Estimates, from a fitted model

For each compound: ML-estimated dielectric constant; ML-estimated atomic volume [Å³]; ML-estimated thermal conductivity [W/m·K]; ML-estimated bulk modulus B [GPa]; ML-estimated enthalpy of formation from the elements [eV/atom]
orthorhombic RuS₆TaY [Pbcn], 19 19.4 2.49 69 -1.23
H₄Hf₂O₁₁P₂, 9 10.9 3.15 72 -2.53
Ge₄Na₂O₁₄Sn₂Sr, 11 13.3 2.19 90 -2.15
Ca₄Co₂Ge₅Ni₂O₁₈, 12 12.5 2.37 110 -2.21
As₃N₅, 11 13.7 20.6 55 0.38
Ba₂NbIn₀.₉Fe₀.₁La₀.₀₃₆O₆.₀₅, 33 14.1 3.00 150 -2.92
S₄WZn₂, 11 20 3.75 41 -0.80
O₀.₈N₀.₂, 3.4 13.7 2.31 8 0.02
Cl₂OSr₂, 9 24 2.17 46 -2.99
KCa₀.₈Ni₀.₂PO₄, 7.7 13.7 2.31 66 -2.80
monoclinic Cd₂.₈₈Hg₀.₁₂P₂O₈ [P2₁/c], 10 12.6 2.09 79 -2.12
Cl₄H₂Mn₂O₁₆Si, 5.6 13.6 1.74 20 -0.75
Zr₀.₁Ti₀.₉PbO₃, 120 13.0 1.98 75 -2.54
NbO₆TiYb, 27 11.8 2.93 160 -3.36
BaO₉SW₂, 14 13.9 1.80 50 -2.25
BaS2O5, 9 16.0 1.79 28 -2.03
Cu₃LaO₁₂Ta₃, 41 11.7 2.21 170 -2.51
SrSn(SiO3)3, 7.3 13.2 2.71 120 -2.97
Mn₆O₂₁Se₅Ta₂, 15 13.7 1.67 68 -1.81
EuTiAsO6, 19 12.2 4.19 130 -2.75
hexagonal AgBC [P6₃/mmc], 13 11.1 19.6 130 0.25
Ca₂CuGe₂O₇, 11 13.6 3.07 90 -2.33
Be₂SSe₃Zn₂, 8 18.9 5.8 80 -0.95
La1.45Eu0.55O3, 22 16.7 2.83 120 -3.67